At the ML-r²SCAN level, HfZrPd (P4/mmm) shows an elastic constant C33 of 168 GPa.
According to ML-r²SCAN, Y2CoAl4Ge2 (P-62m) has an elastic constant C33 of 198 GPa.
According to ML-r²SCAN, Fe4GaTc5 (Pmmm) has an elastic constant C33 of 356 GPa.
According to ML-r²SCAN+U, Sc3W(PO4)6 (R3) has an elastic constant C33 of 75 GPa.
According to ML-r²SCAN, CaLa2Al6 (P6/mmm) has an elastic constant C33 of 90 GPa.
According to ML-r²SCAN, Ca2La5Sc3Si6Au10 (P-3m1) has an elastic constant C33 of 116 GPa.
According to ML-r²SCAN, CaYZnGa (P4mm) has an elastic constant C33 of 77 GPa.
According to ML-r²SCAN+U, HgFeAsO6 (C2/m) has an elastic constant C33 of 171 GPa.
According to ML-r²SCAN+U, RhCr(PO4)2 (P21/m) has an elastic constant C33 of 172 GPa.
At the ML-r²SCAN level, Zn5Sn (Cmmm) shows an elastic constant C33 of 94 GPa.
At the ML-r²SCAN level, TaPt9Al2 (P4/mmm) shows an elastic constant C33 of 351 GPa.
According to ML-r²SCAN, La3Sc3CSe5 (C2/m) has an elastic constant C33 of 133 GPa.
According to ML-r²SCAN, LaPdPt2 (I4mm) has an elastic constant C33 of 210 GPa.
At the ML-r²SCAN level, Pt3Sn2 (Pnma) shows an elastic constant C33 of 232 GPa.
At the ML-r²SCAN level, GaPbCl2F15 (P4mm) shows an elastic constant C33 of 37 GPa.
At the ML-r²SCAN level, Nb5Ru (Cmmm) shows an elastic constant C33 of 306 GPa.